Machine-learning estimates

According to ML-r²SCAN+U, Na12Ca8Pu3IO24 (P-6m2) has an elastic shear modulus of 42.0 GPa.
According to ML-DFT-r2SCAN, a neutral Zr-site vacancy in Rh2SnZr (Fm-3m) (μ_Zr at the Zr-rich limit) has a ΔEf of 1.81 eV.